A fitted model's guesses for known or invented materials (not simulated directly):

Compound	Symmetry	System	Theory	Isotopically pure κph [W m⁻¹ K⁻¹]
NiCo2Cd14Ca4O23	Pmmm, No. 47	for T = 300 K	ML-r2SCAN+U	4.6
BiRhO3	R-3, No. 148	for T = 300 K	ML-r2SCAN+U	10.9